Estimates, from a fitted model

# ML-estimated lattice parameter a [nm]; ML-estimated melting point [K]; ML-estimated Vickers hardness [GPa]; ML-estimated volume per atom V₀ [Å³]; ML-estimated bulk modulus [GPa]
Co0.97Ga2HfPd0.03 (space group I4mm) 0.70 1512 6.8 15.20 144
V2Ge0.48O0.52C (space group P63/mmc) 0.301 2151 5.5 10.67 225
tetragonal Tl9Gd0.8Tb0.2Te6 (space group I4/m, #87) 1.00 950 1.05 32.0 29.5
CsOs2Si2 (space group I4/mmm) 0.450 1677 6.7 23.3 52
hexagonal Ce0.87Gd0.13Ni3 (space group P6_3/mmc, #194) 0.542 1432 5.1 14.66 130
rhombohedral LiSiNi2 (space group R-3m, #166) 0.523 1497 3.78 10.62 150
tetragonal Lu2GePt2 (space group P4/mbm, #127) 0.77 1954 6.2 19.15 134
cubic potassium hexabromopalladate(IV) 1.01 693 0.78 30.0 16.1
cubic Sr2PrSbO6 (space group Fm-3m, #225) 0.68 2352 6.7 14.75 132
SnMo6I14 (space group Pn-3) 1.31 747 1.23 35.9 16.4
tetragonal Nd2B4.8Ca0.2F21 (space group P4_12_12, #92) 0.87 594 3.15 13.57 28.9
trigonal barium metatantalate (space group P-31m, #162) 0.590 2015 6.3 14.55 101
rhombohedral magnesium metastannate (space group R-3, #148) 0.527 2237 7.1 11.17 160
cubic Nd3Lu5O12 (space group Ia-3d, #230) 1.15 2487 9.6 14.69 151
cubic NdP12Ir2.4Ru1.6 (space group Im-3, #204) 0.83 1760 11.7 15.76 174
Bi2Pd5CdB2 (space group P4/mbm) 0.67 1028 3.07 16.17 109
cubic CaAl3 (space group Pm-3m, #221) 0.451 1278 2.49 20.4 59
Li4TeS5 (space group I4/m) 0.79 800 1.82 19.12 28.6
cubic InCu4Sb (space group F-43m, #216) 0.608 1006 3.84 15.42 100
cubic Sr3HoFe4O12 (space group Pn-3, #201) 0.608 1675 10.1 11.73 158
Ga0.04Sn0.96 (space group Im-3m) 0.75 490 0.82 27.3 51
CdCoGe (space group P4/nmm) 0.392 1004 4.26 16.06 100
Ba4SF6 (space group P63mc) 0.70 1570 2.13 21.1 52
Sm0.9La0.1H3O3 (space group P63/m) 0.74 955 3.53 9.33 69
K2.2Rb0.8Sb2Au3 (space group R-3m) 0.64 910 1.20 30.5 23.0
tetragonal Pt0.35Cu0.65O (space group P4_2/mmc, #131) 0.372 1439 4.86 11.32 140
hexagonal Nb0.2Ir0.8 (space group P6_3/mmc, #194) 0.488 2682 7.2 14.67 324
tetragonal SrSmFeCuS5 (space group P4mm, #99) 0.621 1283 2.80 20.9 61
tetragonal TbGe2Pd2 (space group I4/mmm, #139) 0.422 1659 3.64 17.98 121
hexagonal BaTaSn (space group P6_3/mmc, #194) 0.545 1720 2.80 30.1 46.9
hexagonal CaPdGa (space group P6_3/mmc, #194) 0.596 1204 4.10 20.1 73
rhombohedral RbSr2Ni2F9 (space group R-3m, #166) 0.521 1377 2.34 14.34 60